Surrogate-model predictions

Within estimated r²SCAN+rVV10, the C2/m tantalum diarsenide (20-1)/Fm-3m gold(110) interface is found to have a W<sub>sep</sub> of 1.86 J m⁻².
the I4/mcm dinickel boride (101)/P4/nmm Bi<sub>2</sub>OS<sub>2</sub>(001) interface was studied in estimated r²SCAN+rVV10 (remark: this method failed a lab check: work of separation), where its W<sub>sep</sub> equals 1.36 J m⁻².